Estimated by a model fitted to DFT

We ran estimated HSE06 on a single Li interstitial as a nearest neighbour of substitutional Nb on the Hf site in monoclinic HfO2 (remark: shallow levels aren't counted) and found that its ε(+1/0) − E_V is 4.15 eV.